| formula | symmetry | functional | electronic contribution to the polarizability [Å³ per formula unit] |
|---|---|---|---|
| MgB$_5$O$_7$F$_3$ | Cmc2$_1$, No. 36 | ML-r²SCAN | 11.2 |
| TeW2O9 | P-1 | ML-HSE06 | 19.6 |